K18Mn3SnS14? ML-estimated melting temperature is 985 kelvin.